Estimated by a model fitted to DFT

formula	symmetry	case	theory	result
HfSiO₄	I4₁/amd	Ba_Hf–Be_Hf complex	surrogate DFT-HSE06	pair binding energy for neutral pair from neutral constituents (energy cost of separating the pair) 2.18 eV
alpha-Al₂O₃	-	As_O–Hᵢ complex	surrogate DFT-HSE06	pair binding energy for EF at the VBM (energy cost of separating the pair) -1.37 eV
GaN	-	Cuᵢ–Fᵢ complex	surrogate DFT-HSE06	pair binding energy for Cuᵢ• + Fᵢ′ → (Cuᵢ-Fᵢ)× (energy cost of separating the pair) 0.92 eV
β-Ga₂O₃	-	Al_Ga–As_Ga complex	ML-predicted DFT-HSE06	pair binding energy for Al_Ga× + As_Ga•• → (Al_Ga-As_Ga)•• (energy cost of separating the pair) 0.01 eV
baddeleyite (ZrO₂)	-	Zn_Zr–Niᵢ complex	ML-predicted DFT-HSE06	pair binding energy for neutral pair from neutral constituents (energy cost of separating the pair) 4.83 eV
α-quartz GeO₂	P3₁21	Kᵢ–Oᵢ complex	ML-estimated DFT-HSE06	pair binding energy for Kᵢ• + Oᵢ× → (Kᵢ-Oᵢ)• (energy cost of separating the pair) 0.45 eV
4H-SiC	P63mc	vacancy of C next to interstitial Li	ML-DFT-HSE06	pair binding energy for neutral pair from neutral constituents (energy cost of separating the pair) 2.78 eV
ZrSiO₄	I4₁/amd	Hᵢ–Naᵢ complex	ML-DFT-HSE06	pair binding energy for neutral pair from neutral constituents (energy cost of separating the pair) 3.39 eV
BN	F-43m	S on N's site next to interstitial Co	estimated DFT-HSE06	pair binding energy for S_N• + Coᵢ′ → (S_N-Coᵢ)× (energy cost of separating the pair) 1.42 eV
fluorite CaF₂	-	Ag_Ca–Nᵢ complex	estimated DFT-HSE06	pair binding energy for Ag_Ca′ + Nᵢ• → (Ag_Ca-Nᵢ)× (energy cost of separating the pair) 1.2 eV
m-HfO₂	-	Ca_Hf–Nᵢ complex	ML-predicted DFT-HSE06	pair binding energy for Fermi level at the host's own trapped hole's level (energy cost of separating the pair) 1.04 eV
Si	-	Hᵢ–Naᵢ complex	ML-predicted DFT-HSE06	pair binding energy for EF at the CBM (energy cost of separating the pair) 1 eV
quartz (SiO₂)	P3₂21	B_Si–Ca_Si complex	estimated DFT-HSE06	pair binding energy for EF at the VBM (energy cost of separating the pair) 1.76 eV
HfZrO4	Pc	Be on Zr's site next to Y on Hf's site, an ordered alloy	ML-estimated DFT-HSE06	pair binding energy for neutral pair from neutral constituents (energy cost of separating the pair) 1.45 eV
bixbyite In₂O₃	Ia3̄	Ta_In–Niᵢ complex	ML-DFT-HSE06	pair binding energy for Ta_In•• + Niᵢ•• → (Ta_In-Niᵢ)•••• (energy cost of separating the pair) -1.5 eV
rutile (TiO₂)	-	C_O–Hᵢ complex	surrogate DFT-HSE06	pair binding energy for C_O•••• + Hᵢ• → (C_O-Hᵢ)••••• (energy cost of separating the pair) 0.35 eV